crystal; symmetry; theory; energy of formation [eV/atom]
MnPt4CuGa2; P4/mmm; ML-r2SCAN meta-GGA; -0.59
monoclinic Ca₄HgCl₈ (calcium mercury chloride); C2/m, #12; ML-r2SCAN+rVV10; -2.50